formula; space group; functional; K0 [GPa]
SrLaPt4; Immm; ML-r²SCAN; 130